Predictions of a model fitted to DFT.

Calculations on monolayer PtTe2 on In(001) with ML-r²SCAN+rVV10 with HSE06 band edges (remark: this method failed a lab check) yield an n-SBH of 0.67 eV. Calculations on the WSe2 monolayer/CuZn(110) interface with ML-r²SCAN+rVV10 with HSE06 band edges (remark: this method failed a lab check) yield an n-SBH of 0.66 eV. Calculations on the PbI2 monolayer/Td-WTe2 interface with ML-r²SCAN+rVV10 with HSE06 band edges (remark: this method failed a lab check) yield an n-SBH of 0.41 eV. Calculations on monolayer GaS on VTe2 with ML-r²SCAN+rVV10 with HSE06 band edges (remark: this method failed a lab check) yield an n-SBH of 1.23 eV. With ML-r²SCAN+rVV10 with HSE06 band edges, we obtain for the Bi2Te3 monolayer/TaS2 interface (remark: this method failed a lab check) an n-SBH of 0.51 eV. With ML-r²SCAN+rVV10 with HSE06 band edges, we obtain for the h-BN monolayer/Ni(100) interface (remark: this method failed a lab check) an n-SBH of 2.19 eV. With ML-r²SCAN+rVV10 with HSE06 band edges, we obtain for the GeS monolayer/Cr(110) interface (remark: this method failed a lab check) an n-SBH of 1.16 eV. With ML-r²SCAN+rVV10 with HSE06 band edges, we obtain for the GaSe monolayer/AuIn2(111) interface (remark: this method failed a lab check) an n-SBH of 0.77 eV.